Surrogate-model predictions

With estimated HSE06, we obtain for the v_Sn–Sr_Sn pair in rutile O2Sn (P42/mnm) (remark: shallow levels aren't counted) a (0/+1) CTL above the VBM of 0.51 eV.
With ML-predicted HSE06, we obtain for I on As's site next to interstitial Cu in zinc-blende AlAs (F-43m) (remark: shallow levels aren't counted) a (+1/+3) CTL above the VBM of 1.09 eV.
With estimated HSE06, we obtain for Fe on Ga's site next to interstitial C in beta-Ga2O3 (C2/m) (remark: shallow levels aren't counted) a (+2/+3) CTL above the VBM of 0.27 eV.
With ML-HSE06, we obtain for the Sc_Si–Pt_Si pair in 4H-CSi (P63mc) (remark: shallow levels aren't counted) a (-2/-1) CTL above the VBM of 1.88 eV.
With ML-HSE06, we obtain for the H_i–S_O pair in hexagonal La2O3 (P-3m1) (remark: shallow levels aren't counted) a (+3/+5) CTL above the VBM of 1.29 eV.
Calculations on Mo on Be's site next to Y on Be's site in wurtzite BeO (P63mc) with ML-HSE06 (remark: shallow levels aren't counted) yield a (-2/-1) CTL above the VBM of 8.31 eV.
Calculations on the Fe_Ge–Ca_Ge pair in quartz-type GeO2 with surrogate HSE06 (remark: shallow levels aren't counted) yield a (-3/-2) CTL above the VBM of 4.92 eV.
Calculations on the Fe_i–v_P pair in zinc-blende InP (F-43m) with surrogate HSE06 (remark: shallow levels aren't counted) yield a (-1/0) CTL above the VBM of 1.28 eV.